formula & symmetry & theory & hole mass [m_e] \\
\hline
argyrodite Ag$_{8}$SiSe$_{6}$ & Pmn2$_{1}$ & ML-r2SCAN+rVV10 & 1.47 \\
Sc3Pu(BO3)4 & C2 & ML-r²SCAN & 40 \\
RbYTe$_{2}$ & R$\bar{3}$m & ML-r2SCAN+rVV10 & 0.52 \\
Tl$_{2}$B$_{2}$O$_{7}$ & C2/c & ML-r2SCAN+rVV10 & 4.4 \\
Ni2TiRe2TeO14 & Pm-3 & ML-r2SCAN+U & 10.8 \\
Na2Re2ZrTe6 & C2/m & ML-r²SCAN & 0.77 \\
CaV$_{5}$O$_{7}$ & P2$_{1}$ & ML-r2SCAN+U & 9.1 \\
CdBiF$_{5}$ & P$\bar{1}$ & ML-r²SCAN & 2.99 \\